Rough figures, taken from calculations and perturbed at random

HfO2 in Pca21, N_O-Y_Hf complex | approximate HSE06 (remark: N_O–Y_Hf(+4) has rearranged away from the named sites; N_O–Y_Hf(+4) may not be converged; the host may rearrange around N_O(+5); N_O(+5) may not be converged) | binding energy of the pair in charge state +4 0.89 eV
β-Ga2O3 in C2/m, Hf-on-Ga substitution paired with substitutional Fe on the Ga site at nearest-neighbour distance | approximate HSE06 | transition level below conduction band (+1/0) 0.67 eV
wurtzite GaN in P63mc, C atom occupying a N site beside an As atom occupying a N site | approximate HSE06 | 0/-1 charge-state transition energy above the VBM 1.22 eV
Hf0.5Zr0.5O2 in hafnia's polar orthorhombic form, with Hf and Zr in alternate (001) planes, C on O's site next to Mg on Hf's site | approximate HSE06 (remark: the host may rearrange around Mg_Hf(0)) | neutral-state association energy 5.49 eV
wurtzite AlN, nearest-neighbor pair of a vacancy on the N site and a B atom occupying an Al site | approximate HSE06 (remark: B_Al–v_N(-3) can rearrange into a lower defect; B_Al–v_N can rearrange into a lower defect) | binding energy (positive if they attract) (Fermi level at the conduction band's bottom) 0.29 eV
θ-Al2O3, first-neighbour pair formed by substitutional N on the O site and H at an interstitial site | approximate HSE06 | binding energy (positive if they attract) (N_O(-1) + H_i(-1) → N_O–H_i(-2)) -1.05 eV
3C-SiC, boron in place of one silicon atom beside an aluminum atom occupying a silicon site | approximate HSE06 | pair binding energy for a Fermi level at mid-gap 0.07 eV
GaAs in F-43m, interstitial gold diffusion, zinc-blende, charge +1 | approximate HSE06 | activation energy for migration (in all three dimensions) 0.46 eV